# Machine-learning estimates for known or invented materials (not calculations)

- CuMo$_2$SiTaZr$_3$ [#1], (010) face: an ML model of the study of adsorption in HSE06 (starting from r2SCAN's structures) adsorption energy of OH by HSE06 -2.17 eV